A fitted model's guesses for known or invented materials (not first-principles results).

crystal & space group & theory & remark & result \\
\hline
HfZrSnO6 & I4/mmm & ML-r2SCAN+U and HSE06 & - & electronic permittivity 4.0 \\
Cmce KO(010) on I4/mcm Fe2B(211) & - & ML-r2SCAN+rVV10 & this method failed a lab check & work of separation 1.2 J/m² \\